Estimated by a model fitted to DFT

| crystal | symmetry | system | theory | Fermi-level-dependent binding energy at the host's own trapped hole's level [eV] |
|---|---|---|---|---|
| HfO2 | Pca21 | Fe on Hf's site next to interstitial Li | ML-estimated HSE06 | 0.07 |